# A fitted model's guesses for known or invented materials (not simulated directly)

[ML-r2SCAN+U] Zr2O3 (space group Pnma): shear modulus = 135 GPa
[ML-DFT-r2SCAN] Ca3Y2Sn3 (space group Pmm2): shear modulus = 30 GPa
[ML-r2SCAN+rVV10] CsGaTeSe (space group P41212): shear modulus = 9 GPa
[ML-r2SCAN+rVV10] SnAlTe (space group P3m1): shear modulus = 15 GPa
[ML-DFT-r2SCAN] Ni9Be3Si4 (space group Pm-3m): shear modulus = 64 GPa
[ML-DFT-r2SCAN] Sc3Cr13C14 (space group R32): shear modulus = 163 GPa
[ML-DFT-r2SCAN] Sr6La2YTa6V3Ge12 (space group P-4m2): shear modulus = 45 GPa
[ML-DFT-r2SCAN] PtTeSe (space group P21/m): shear modulus = 24 GPa
[ML-DFT-r2SCAN] SmRuO4 (space group Pc): shear modulus = 72 GPa
[ML-DFT-r2SCAN] Ag5Te4 (space group Pmm2): shear modulus = 10 GPa
[ML-DFT-r2SCAN] Y3Cu2Au3 (space group P-62m): shear modulus = 29 GPa
[ML-DFT-r2SCAN] Ba3SrY3Mg3ScGe (space group I-4): shear modulus = 14 GPa
[ML-DFT-r2SCAN] Nb2Mn3Ni (space group R-3m): shear modulus = 100 GPa
[ML-DFT-r2SCAN] ScAl2Ge2MoIr (space group C2/m): shear modulus = 78 GPa
[ML-r2SCAN+rVV10] BiMg2Se3F (space group Pc): shear modulus = 22 GPa
[ML-DFT-r2SCAN] Ca2MnF6 (space group Cmce): shear modulus = 38 GPa